ML-r²SCAN predicts that NiCuP2 (space group No. 115) has a magnetization M of 0.000 μ_B/atom.
ML-r²SCAN gives Fe9Pb2Si7 (space group No. 191) a D(E_F) of 0.404 per eV per atom.
ML-r²SCAN gives Pd3BBi (space group No. 221) a L* value of 78.0.
ML-r²SCAN predicts that LaAu6Ga6 (space group No. 71) has a smallest principal Drude plasma energy ħω_p of 4.37 eV.